Values estimated by a neural network (not simulated directly)

With ML-r2SCAN meta-GGA, we obtain for an YC$_{2}$/InP(110) stack a specific interfacial energy of -0.3 J/m2.
Calculations on the (10-10) surface of Nb3In9Ag8O15 (P-3) with ML-r2SCAN meta-GGA yield a surface energy γ of 0.5 J/m2.